A machine-learned model estimated all of the following values to approximate the stated functional; they are not calculations or measurements. Some random noise has been added.

When an interface holding Mg at 1/2 monolayer coverage between RuAl(110) and W2C(101) (ζ-Fe2N structure) (remark: not checked against measurements) is treated with surrogate r2SCAN, the relaxed work of separation (impurity left on the energetically preferred surface) is 1.8 J/m2.
The entry for an interface holding a sheet density of 9.1e14 Al atoms per cm² between RuAl(110) and Si3N4(10-10) (β-silicon nitride structure) (remark: this method failed its lab check) records the surrogate r2SCAN+rVV10 work of separation (relaxed separated slabs minus the joined interface, per unit area, with the impurity on its preferred side) as 2.40 J/m².
The surrogate r2SCAN number for the work of separation (relaxed separated slabs minus the joined interface, per unit area, with the impurity on its preferred side) of the Ag(111)/baddeleyite-type HfO2(111) junction incorporating 12.3 atoms/nm² of C (remark: not checked against measurements) is 0.0 J/m2.
In surrogate r2SCAN, the relaxed separation energy per unit area associated with PdCoO2(01-12) (delafossite structure) covered first with 1.4e15 B atoms per square centimetre and then with Ag(001) (remark: not checked against measurements) is 1.2 J/m2.
